the K impurity in W at T = 800 K was studied in ML-DFT (r2SCAN), where its free energy change per solute atom on segregation from the bulk to grain boundaries equals -2.69 eV.
TiN(100) [Fm-3m] on a ZnSiN2(120) [Pna2_1] substrate was studied in ML-r²SCAN+rVV10 (remark: this method failed a lab check), where its work of separation equals 1.71 J/m^2.
H_i in Br6PbPt (C2/c) was studied in an ML model of the study of a defect (r²SCAN+rVV10, against HSE06's band edges) (remark: further charges may be stable), where its formation energy of the defect with the Fermi level at mid-gap, under growth conditions that favour it equals 1.07 eV.
P63/mmc K3Sb(0001) on 4H SiC(11-20) was studied in ML-r²SCAN+rVV10 with HSE06 band edges, where its barrier height for holes going from K3Sb to SiC equals 1.47 eV.
Within ML-DFT (r2SCAN), AlGa/ZrO2 (remark: a learned potential made the glass) is found to have an ideal work of separation with unrelaxed surfaces of 1.78 J/m^2.
Within ML-r²SCAN+rVV10 with HSE06 band edges, Pm-3m RuAl(110) on I41/amd ThCl4(101) (remark: this method failed a lab check) is found to have an n-SBH of 1.42 eV.
MgSb4Sn2Zn (I-4) was studied in ML-r²SCAN+rVV10, where its modulus of rigidity (G) equals 21.6 GPa.
the InGaAs2(110)–YNi interface was studied in ML-DFT (r2SCAN), where its energy per unit interface area equals -1.38 J/m^2.
Within ML-r²SCAN+U and HSE06, K2CrCl5·H2O (Pnma) is found to have an εs of 5.73.
LaGaO3(110) [Pnma] on a SrBr2(100) [P4/n] substrate was studied in ML-r²SCAN+rVV10 (remark: this method failed a lab check), where its work of separation equals 0.93 J/m^2.
Within ML-r²SCAN+rVV10, C9H13NO2S (P2_1) is found to have a formation energy from the elements of -0.21 eV/atom.
CoCsGaO6Ru (C222_1) was studied in ML-hybrid DFT (HSE06), where its electronic dielectric constant equals 4.33.
Within ML-r²SCAN+rVV10, Au(111) [Fm-3m] on a TlF(100) [Pbcm] substrate (remark: this method failed a lab check) is found to have a work of separation of 0.57 J/m^2.
Within ML-hybrid DFT (HSE06), tetragonal O3PbV is found to have an estimated E_gap of 3.08 eV.
Cu3F8Mg (P1) was studied in ML-DFT (r2SCAN), where its CBM effective mass equals 20.8 m0.
Within ML-r²SCAN and r²SCAN+rVV10, Ag2CdS4Sn (Pmn2_1) is found to have an electronic dielectric constant of 6.58.